Surrogate-model predictions

ML-predicted r²SCAN+rVV10 gives a rhombohedral CdCl2 (0001)/fluorite CaF2 (111) junction a separation work of 0.28 J/m^2.
ML-predicted r²SCAN+rVV10 predicts that a tetragonal Pd4Se (100)/hexagonal SrAgP (10-10) junction (remark: this method failed a lab check: work of separation) has a separation work of 2.01 J/m^2.
ML-predicted r²SCAN+rVV10 predicts that Be (0001) deposited on ZrC (001) (remark: this method has passed no lab check, and failed one on pairs that react) has an ideal work of separation (W_sep) of 2.3 J/m^2.
ML-predicted r²SCAN+rVV10 gives a TiSi2 (111) (Fddd)/ZrSi2-type HfGe2 (001) junction a separation work of 1.85 J/m^2.
ML-predicted r²SCAN+rVV10 gives Pmmn TaNi3(010) on Pm-3m TiIr3(111) a separation work of 5.16 J/m^2.
ML-predicted r²SCAN+rVV10 gives a bcc Na (110)/zinc-blende AlSb (100) junction (remark: this method failed a lab check: work of separation) a separation work of 0.97 J/m^2.
ML-predicted r²SCAN+rVV10 gives a fcc Pd (100)/cubic Nb3Ge (100) junction a separation work of 5.16 J/m^2.
ML-predicted r²SCAN+rVV10 gives a bcc Nb (110)/B2 HoRh (111) junction a separation work of 3.76 J/m^2.